Machine-learning estimates, not calculations

Crystal  Space group  Case  Theory  Remark  Result
c-BN  -  Zr–C defect pair (Zr_B–C_N)  estimated HSE06  shallow levels aren't counted  transition level above valence band (0/-1) 5.63 eV
beta-Ga2O3  -  F–Ca defect pair (F_i–Ca_Ga)  ML-HSE06  shallow levels aren't counted  transition level above valence band (0/-1) 1.23 eV
zincblende InP  F-43m  Li–vacancy defect pair (Li_i–V_In)  surrogate HSE06  shallow levels aren't counted  transition level above valence band (-1/-2) 0.37 eV
4H-SiC  -  Cu–Bi defect pair (Cu_C–Bi_Si)  ML-estimated HSE06  shallow levels aren't counted  transition level above valence band (+1/0) 0.78 eV